Estimated by a model fitted to DFT

Li(110) on AlF3(10−10) (rhombohedral trifluoride structure) / estimated r2SCAN+rVV10 (remark: this method failed a lab check: a work of adhesion's change between two substrates) / ideal work of separation 1.5 J/m2
cubic LaNi2(111)/β-Mg2Si(110) interface / estimated r2SCAN+rVV10 (remark: this method failed a lab check: work of separation) / ideal work of separation 1.8 J/m2
cubic SrMg(110)/cubic TiRu(100) interface / estimated r2SCAN+rVV10 / ideal work of separation 2.7 J/m2
TiSi2(001) [Fddd]/orthorhombic CuTe(001) interface / estimated r2SCAN+rVV10 / ideal work of separation 0.9 J/m2